formula	space group	theory	optical birefringence
CrNb₂Mg₂Gd₂O₁₃	P2/c	ML-HSE	0.075